Calculated results with some random noise added

C on Si's site next to vanadium (V, which isn't a vacancy) on Si's site in 4H-SiC in P63mc was studied in approximate DFT-HSE06, where its (0/-) defect level above the top of the valence band equals 2.28 eV. Within approximate DFT-HSE06, the (V_W + H_i) complex in 2H-WS2 is found to have an association energy (isolated defects minus complex) for neutral defects of 2.05 eV. Within approximate DFT-HSE06, the (Be_Ga + N_O) complex in β-Ga2O3 in C2/m is found to have a (-/2-) defect level above the top of the valence band of 3.3 eV. Within approximate DFT-HSE06, the (Ta_Hf + Y_Hf) complex in polar orthorhombic HfO2 in Pca2_1 (remark: some electrons of Ta_Hf–Y_Hf(-6) may be the host's own; Ta_Hf–Y_Hf(-6) may not be converged; some electrons of Ta_Hf(-5) may be the host's own; Ta_Hf(-5) may not be converged) is found to have an association energy (isolated defects minus complex) for Ta_Hf (q = -5) + Y_Hf (q = -1) ⇌ (Ta_Hf–Y_Hf) (q = -6) of -0.44 eV. Within approximate DFT-HSE06, the (Nb_Mo + V_Mo) complex in 2H-MoS2 in P6_3/mmc is found to have an association energy (isolated defects minus complex) for neutral defects of 0.38 eV. The (N_C + S_C) complex in cubic diamond (C) was studied in approximate DFT-HSE06, where its association energy (isolated defects minus complex) for N_C (q = 0) + S_C (q = +1) ⇌ (N_C–S_C) (q = +1) equals 2.87 eV. The (F_O + N_O) complex in zircon-type ZrSiO4 was studied in approximate DFT-HSE06, where its association energy (isolated defects minus complex) for F_O (q = +1) + N_O (q = 0) ⇌ (F_O–N_O) (q = +1) equals 0.32 eV. The (P_Se + Ta_W) complex in 2H-WSe2 was studied in approximate DFT-HSE06, where its association energy (isolated defects minus complex) for Fermi level at the conduction band minimum equals -0.74 eV. The (N_P + Zn_In) complex in zinc blende InP in F-43m was studied in approximate DFT-HSE06, where its association energy (isolated defects minus complex) for N_P (q = 0) + Zn_In (q = -1) ⇌ (N_P–Zn_In) (q = -1) equals 0.26 eV. P on Si's site next to interstitial H in diamond cubic Si in Fd-3m was studied in approximate DFT-HSE06, where its association energy (isolated defects minus complex) for neutral defects equals 0.87 eV. La_Hf in HfZrO4 in Pc (an ordered alloy) was studied in approximate DFT-HSE06 (remark: the host may rearrange around La_Hf(+1); the host may rearrange around La_Hf(+2)), where its (2+/+) defect level above the top of the valence band equals 0.96 eV. Within approximate DFT-HSE06, the (La_Hf + La_Hf) complex in HfSiO4 in I4_1/amd is found to have an association energy (isolated defects minus complex) for neutral defects of -0.12 eV. The (As_Ga + Si_Ga) complex in zinc blende GaAs in F-43m was studied in approximate DFT-HSE06, where its association energy (isolated defects minus complex) for Fermi level in the middle of the gap equals -0.26 eV. Within approximate DFT-HSE06, N on O's site next to Y on La's site in hexagonal La2O3 in P-3m1 (remark: a level of Y_La(-1) may be missing) is found to have an association energy (isolated defects minus complex) for Fermi level at the conduction band minimum of 0.32 eV. Within approximate DFT-HSE06, the (Ti_Si + V_Si) complex in beta-Si3N4 (remark: the host may rearrange around Ti_Si–v_Si(-1); the host may rearrange around Ti_Si–v_Si(-2); Ti_Si–v_Si can rearrange into a lower defect) is found to have a (-/2-) defect level above the top of the valence band of 1.6 eV. The (Cl_O + V_O) complex in cuprite Cu2O was studied in approximate DFT-HSE06, where its association energy (isolated defects minus complex) for Cl_O (q = 0) + V_O (q = 0) ⇌ (Cl_O–V_O) (q = 0) equals 0.87 eV.